{"compound": "Si(110)–ScRh interface", "method": "ML-r2SCAN", "interface energy per unit area [J m-2]": 0.31}